Estimated by a model fitted to DFT

Al(111)/InBi(102)
functional: ML-estimated r2SCAN+rVV10
work of separation: 0.74 J/m2

Al5C3N(0001)/YPO4(110)
functional: ML-estimated r2SCAN+rVV10
work of separation: 0.99 J/m2

P42/mnm CoGa3(111) on P-421m BaSe3(100)
functional: ML-estimated r2SCAN+rVV10
remark: this method failed a lab check: work of separation
work of separation: 1.32 J/m2

Nb3Au(111)/HfSi2(010)
functional: ML-estimated r2SCAN+rVV10
work of separation: 3.88 J/m2